Crystal	Method	Remark	Electron injection barrier [eV]
monoclinic NbTe2(10-1)/rhombohedral RbSmO2(0001) Schottky contact	ML-r²SCAN+rVV10 with HSE06 band edges	this method failed a lab check; 4f levels left out	4.2
bcc Nb(100)/monoclinic Cu2SiS3(010) Schottky contact	ML-r²SCAN+rVV10 with HSE06 band edges	this method failed a lab check	1.4
hexagonal MgB2(10-10)/orthorhombic BaAu2P4(001) Schottky contact	ML-r²SCAN+rVV10 with HSE06 band edges	this method failed a lab check	0.4
I41/amd YSi2(101) on Fm-3m NaCl(100), fit 2	ML-r²SCAN+rVV10 with HSE06 band edges	this method failed a lab check	1.9
α-Pt2Si(101)/fluorite ThO2(111) Schottky contact	ML-r²SCAN+rVV10 with HSE06 band edges	this method failed a lab check	2.9
tetragonal TiAlN2(001) [rock salt (100)]/tetragonal BAsO4(100) Schottky contact	ML-r²SCAN+rVV10 with HSE06 band edges	this method failed a lab check	1.9
fcc Pt(111)/rhombohedral RbIO3(11-20) Schottky contact	ML-r²SCAN+rVV10 with HSE06 band edges	this method failed a lab check	1.3
P-6m2 NbN(10-10) on Pm-3m CsHgF3(100)	ML-r²SCAN+rVV10 with HSE06 band edges	this method failed a lab check	0.0
cubic ScPd3(111)/zinc-blende ZnTe(110) Schottky contact	ML-r²SCAN+rVV10 with HSE06 band edges	this method failed a lab check	1.0
cubic TaC(100)/hexagonal AlN(10-10) Schottky contact, coincidence cell 3	ML-r²SCAN+rVV10 with HSE06 band edges	this method failed a lab check	2.8
tetragonal Mn2Au(001)/zircon-type HfSiO4(101) Schottky contact, coincidence cell 3	ML-r²SCAN+rVV10 with HSE06 band edges	this method failed a lab check	3.0
monoclinic TaSe3(10-1)/tetragonal ZrO2(001) Schottky contact	ML-r²SCAN+rVV10 with HSE06 band edges	this method failed a lab check	2.1